Surrogate-model predictions

Formula & Method & Ideal work of separation [J/m2] \\
\hline
P-3m1 TiTe2(0001) on R-3m Bi(01-12) & ML-predicted r2SCAN+rVV10 & 0.37 \\